According to ML-r2SCAN, Ba2Cu3O5 (Cmmm) (at 300 K) has a lattice heat conductivity of 5.2 W/m·K. At the ML-r2SCAN level, ZnSnTaSb (Cc) (evaluated at temperature T = 300 K) shows a lattice heat conductivity of 4.7 W/m·K. According to ML-r2SCAN, ReSeS (F-43m) (evaluated at temperature T = 300 K) has a lattice heat conductivity of 18.0 W/m·K. According to ML-r2SCAN, La6FeSn2S14 (P3) (at 300 K) has a lattice heat conductivity of 0.77 W/m·K.